Learned estimates of DFT results for materials that may not exist (not simulated directly)

[ML-r²SCAN+rVV10] amorphous Sb19In12Ga69 (remark: a learned potential made the glass): density = 6.0 g/cm³
[ML-r²SCAN+rVV10] YFeO3(110)/ZnSiO3(110) interface, coincidence cell 3 (remark: this method failed a lab check): work of separation = 1.7 J/m²
[ML-DFT-HSE06] Hf1 In2 Mn2 S8 Sc2 in I4_1/a: predicted band gap = 1.4 eV
[ML-r²SCAN with HSE06 band edges] ZnSi8P in P-3m1, Li on Zn's site, in the growth that favours it most (remark: further charges may be stable): formation energy with Fermi level in mid gap = 0.5 eV
[ML-DFT-HSE06] Na1 O3 Pa1 in R3c: predicted band gap = 5.1 eV
[ML-DFT-HSE06] Ag2 Cd1 Se1 Si1 Te3 in P-1, cadmium antisite on the silver site (remark: further charges may be stable): transition level above valence band (+1/0) = 1.3 eV
[ML-r²SCAN with HSE06's shift] amorphous As0.42Lu0.34Ge0.24 (remark: a learned potential made the glass; this method failed a lab check): predicted Tauc gap = 1.8 eV
[ML-r²SCAN+rVV10] ML PtS2/TaC(100): unrelaxed work of separation = 1.3 J/m²
[ML-DFT-r2SCAN] IrSe2 (iridium diselenide) in P-3m1: phonon-limited resistivity at 300 K = 69 μΩ cm
[ML-r²SCAN+rVV10] double-layer MnCdTe4 (remark: this method failed a lab check): work of separation = 0.42 J/m²
[ML-r²SCAN+rVV10] amorphous Ag0.47Te0.32Ge0.21 (remark: a learned potential made the glass): formation energy = 0.1 eV/atom
[ML-DFT-r2SCAN] B2 Nb1 Ru5 Y2 in P4/mbm, (201) facet: surface energy = 2.3 J/m2
[ML-DFT-r2SCAN] SmRhZn in Pnma, (210) surface: work function = 3.5 eV
[ML-HSE06+SOC] GaAs0.5Sb0.5/In0.3125Ga0.6875As0.125P0.875 on GaAs(001) (remark: this method failed a lab check): hole barrier from the first layer into the second = 1.0 eV
[ML-r²SCAN and r²SCAN+rVV10] Ba17 Be1 O12 Sb14 Sr14 in I4/mmm: static dielectric constant = 23
[ML-r²SCAN+U and HSE06] Cr1 F12 Mo2 Pb1 in C2: static dielectric constant = 10